Machine-learning estimates, not calculations

ML-estimated r2SCAN+rVV10 predicts that a film of cubic zirconium dodecaboride (100) on cubic YZn(110) has a work of interfacial separation of 3.6 J/m². ML-estimated r2SCAN+rVV10 gives a film of hexagonal manganese arsenide (101̄0) on hexagonal beryllium(0001) a work of interfacial separation of 1.8 J/m².